## C2H8NNaO6Ru2 [#2]
ML-DFT (r2SCAN) results
r2SCAN gap without the coupling: 1.64 eV

## Nb3Se4 [#176]
ML-DFT (r2SCAN) results
mean phonon frequency: 179 cm-1

## amorphous SiNaOxNy (Si:Na = 92:8, O:N = 58:42)
ML-r2SCAN with HSE06's shift results
remark: a learned potential made the glass; this method failed a lab check
refractive index at 633 nm: 1.703

## CaTeO2 [#1]
ML-r2SCAN+U shifted to the HSE06 gap results
onset of direct absorption at 10 per μm: 2.66 eV

## ZrO2 [#14], substitutional aluminum on the zirconium site (Al_Zr), under the most favorable growth conditions for the defect
ML-r2SCAN with HSE06 band edges results
remark: further charges may be stable
formation energy with Fermi level at valence band top (charge 0): 2.77 eV

## Mo3P2Te [P4132]
ML-DFT (r2SCAN) results
Young's modulus: 191 GPa

## Ra6SbAs2 [#12]
ML-DFT (r2SCAN) results
mean interband ε2 from 800 to 2500 nm: 4.2

## K2AgVF6 [#166]
ML-r2SCAN+U results
vibrational free energy (50 K): 37.6 meV/atom

## TlInO2(OH)2 [#6]
ML-r2SCAN shifted to the HSE06 gap results
refractive index at long wavelengths: 2.03

## K14Sc2VHg7Te19 [#4]
ML-DFT (r2SCAN) results
vibrational free energy (600 K): -261 meV/atom

## Sr3Ga2Ge4O14 [#150]
ML-DFT (r2SCAN) results
refractive index: 1.82

## pyrochlore Gd2Ge2O7, neutral germanium-site vacancy (V_Ge), germanium-rich environment
ML-DFT (r2SCAN) results
unrelaxed formation energy: 12.8 eV